Estimates from a network trained on simulations for materials that may not exist:

ML-DFT-r2SCAN predicts that Na3GeRh (#186) has a plasma frequency of 4.14 eV.

ML-r2SCAN+rVV10 gives C12H22P4O10 (#2) a mean electron mass of 3.2 electron masses.

ML-DFT-r2SCAN gives Ta3Ir2Al (#123) a plasma frequency of 5.51 eV.

ML-r2SCAN with HSE06 band edges gives a La2Sn5/Si (111) Schottky contact, with segregated O (remark: this method failed a lab check) an electron barrier of 0.48 eV.

ML-r2SCAN+U predicts that Ra3Sb3V2O12 (#24) has a shear modulus of 35.7 GPa.

ML-r2SCAN+rVV10 gives amorphous La0.49P0.44Zr0.07O1.05N0.617 (remark: a learned potential made the glass) a density of 5.04 g/cm³.

ML-r2SCAN+rVV10 gives Sr3O(OH)4 (#164) a mean electron mass of 0.50 electron masses.

ML-r2SCAN+U and HSE06 gives Ge2CoMoO6 (#225) a static permittivity of 29.1.

ML-r2SCAN with HSE06's shift predicts that amorphous 66.7La2O3-23.3TiO2-10SiO2 (mol%) (remark: a learned potential made the glass; this method failed a lab check) has an estimated Tauc gap of 4.74 eV.

ML-BEEF-vdW, on RPBE's structures predicts that the (0 2 1) facet of RbNi2CoO4 (#65) has an adsorption energy of O by BEEF-vdW of 1.80 eV.

ML-DFT-r2SCAN predicts that BaSr5Te6 (C2/m) (remark: without LO-TO splitting) has a top optical phonon of 145 cm⁻¹.

ML-DFT-r2SCAN predicts that the (01-12) facet of Ca3WS6 (#148) (from the bulk band edges) has an ionization potential of 5.30 eV.